Estimated by a model fitted to DFT

ordered Hf₀.₅Zr₀.₅O₂ (space group Pc), (Ga_{Hf}–Ta_{Zr}) defect complex, ordered alloy | estimated hybrid DFT (HSE06) | complex binding energy ((Ga_{Hf}-Ta_{Zr})⁻ formed from Ga_{Hf}⁻ + Ta_{Zr}⁰, energy cost of separating the pair) 0.12 eV
monoclinic ZrO2 (space group P21/c), F on O's site next to Te on O's site | ML-hybrid DFT (HSE06) | complex binding energy ((F_{O}-Te_{O})³⁺ formed from F_{O}⁺ + Te_{O}²⁺, energy cost of separating the pair) 0.05 eV
low quartz (SiO₂), (P_{Si}–Sr_{Si}) defect complex | estimated hybrid DFT (HSE06) | complex binding energy ((P_{Si}-Sr_{Si})³⁻ formed from P_{Si}⁻ + Sr_{Si}²⁻, energy cost of separating the pair) -0.08 eV
anatase TiO₂, (In_{Ti}–Va_{O}) defect complex | estimated hybrid DFT (HSE06) | complex binding energy (neutral pair from neutral constituents, energy cost of separating the pair) 3.16 eV
monoclinic HfO₂, (B_{Hf}–Naᵢ) defect complex | estimated hybrid DFT (HSE06) | complex binding energy ((B_{Hf}-Naᵢ)⁰ formed from B_{Hf}⁻ + Naᵢ⁺, energy cost of separating the pair) 1.43 eV
beta-SiC, (Va_{C}–Liᵢ) defect complex | ML-estimated hybrid DFT (HSE06) | complex binding energy (p-type limit, EF = Ev, energy cost of separating the pair) -0.37 eV
MgO, (S_{O}–Oᵢ) defect complex | ML-hybrid DFT (HSE06) | complex binding energy (neutral pair from neutral constituents, energy cost of separating the pair) 0.39 eV
GaN, (F_{N}–Gaᵢ) defect complex | ML-estimated hybrid DFT (HSE06) | complex binding energy (p-type limit, EF = Ev, energy cost of separating the pair) -2.47 eV
bixbyite In₂O₃ (space group Ia3̄), (Al_{In}–Fe_{In}) defect complex | ML-hybrid DFT (HSE06) | complex binding energy ((Al_{In}-Fe_{In})⁰ formed from Al_{In}⁰ + Fe_{In}⁰, energy cost of separating the pair) -0.01 eV
Ge, (K_{Ge}–Liᵢ) defect complex | ML-estimated hybrid DFT (HSE06) | complex binding energy ((K_{Ge}-Liᵢ)⁺ formed from K_{Ge}⁰ + Liᵢ⁺, energy cost of separating the pair) 0.55 eV